ML estimates for materials that may not exist (not first-principles results)

Q: What does ML-DFT-r2SCAN give for the (100) surface of Al4AgP4Ir12Pd3Au4 (P4/mmm)?
A: The surface energy γ is 1.64 J m-2.